Machine-learning estimates, not calculations

NaRhO₂ (0001) covered by TlF (001)
functional: surrogate r2SCAN+rVV10
work of separation: 0.78 J/m²

Pt (111) covered by HfSi₂ (001)
functional: surrogate r2SCAN+rVV10
work of separation: 4.87 J/m²